YbPt₂In [P6₃/mmc]; ML-r²SCAN; product of resistivity and mean free path 14.7 ×10⁻¹⁶ Ω m²